Please note that all values here are machine-learned estimates of the indicated method's results, not actual calculations or measurements. Some random noise has been added.

Modelling the defect in germanium made by adding interstitial Au to a complex of one vacancy and one C on adjoining lattice sites with surrogate HSE06, one finds that the capture energy (drop in energy on adding one neutral interstitial to the neutral cluster) is 4.49 eV.
For an overlayer of Zn(0001) on scheelite-type SrMoO4(001) with 5.7 atoms/nm² of H at the buried interface (remark: this method failed a lab check: a work of adhesion's change between two substrates), the surrogate r2SCAN+rVV10 interfacial work of separation is about 0.4 J/m².
For the film-substrate work of separation (including relaxation, with the impurity remaining on the surface where it is more stable) for Li(110) deposited over 4.8e14 F atoms per square centimetre on Nb-ended NbB2(0001) (aluminium diboride structure) (remark: this method has passed no lab check, and failed one on pairs that react), the surrogate r2SCAN+rVV10 value is 1.9 J/m2.
With exchange and correlation described by surrogate r2SCAN, the impurity-modified work of separation for the CuZn(110)/La2O3(0001) (A-type sesquioxide structure) interface with 2/3 ML of Mn (remark: not checked against measurements) is 1.67 J/m2.
